Calculated results with some random noise added

- alpha-Al2O3 (R-3c), complex of C occupying one O site and a single La atom replacing Al at nearest-neighbour separation: approximate HSE06 defect-pair binding energy for C_O(-1) + La_Al(0) → C_O–La_Al(-1) -0.17 eV
- zinc-blende GaP (F-43m), one S atom in place of a host P atom as a nearest neighbour of one N atom in place of a host P atom: approximate HSE06 (remark: the host may rearrange around N_P–S_P(-1)) binding energy (positive if they attract) (N_P(0) + S_P(+1) + 2 e⁻ → N_P–S_P(-1)) 0.87 eV
- HfZrO4 (Pc), Ga_Hf-La_Hf complex, an ordered alloy: approximate HSE06 (remark: the host may rearrange around Ga_Hf–La_Hf(+1); a lower state of Ga_Hf–La_Hf(+1) may be missing; the host may rearrange around La_Hf(+1)) complex binding energy, Ga_Hf(0) + La_Hf(+1) → Ga_Hf–La_Hf(+1) 1.3 eV
- zinc-blende GaSb, substitutional Si on the Sb site directly beside Ga substituting for Sb: approximate HSE06 reaction energy gain for Ga_Sb(-2) + Si_Sb(-1) → Ga_Sb–Si_Sb(-3) -0.68 eV
- 4H-SiC, C vacancy beside B on the C site: approximate HSE06 binding energy with pair and constituents neutral 2.11 eV
- zinc-blende ZnSe (F-43m), Al occupying one Zn site directly beside the V_Zn defect: approximate HSE06 binding energy (positive if they attract) (Al_Zn(+1) + v_Zn(-2) → Al_Zn–v_Zn(-1)) 0.82 eV
- InGaZnO4 (P2/m), interstitial H next to a single Si atom replacing Ga, an ordered alloy: approximate HSE06 complex binding energy with E_F at the conduction band's bottom -0.08 eV
- B1 MgO, complex of Ti in place of one Mg atom and an extra, interstitial H atom: approximate HSE06 equilibrium binding energy at mid-gap -0.67 eV
- beta-Si3N4 (P63/m), one C atom in place of a host Si atom adjacent to the P-on-Si substitution: approximate HSE06 binding energy (positive if they attract) (C_Si(0) + P_Si(-1) → C_Si–P_Si(-1)) 1.82 eV
- monoclinic HfO2, Al_Hf-Sn_Hf complex: approximate HSE06 binding energy (positive if they attract) (Al_Hf(-1) + Sn_Hf(-2) → Al_Hf–Sn_Hf(-3)) 0.06 eV
- wurtzite AlN (P63mc), Hf-on-Al substitution paired with substitutional Si on the Al site at nearest-neighbour distance: approximate HSE06 (remark: the host may rearrange around Hf_Al–Si_Al(-2)) binding energy of the -2 complex 1.74 eV
- cubic InP (F-43m), tin substituting for indium beside cadmium substituting for indium: approximate HSE06 pair binding energy at total charge 0 0.23 eV